Estimated by a model fitted to DFT

surrogate HSE06 run on polar orthorhombic HfO2, V_O defect with Sn on the Hf sublattice as its nearest neighbour (remark: shallow levels aren't counted) finished: transition level for +2/0 relative to the VBM = 3.29 eV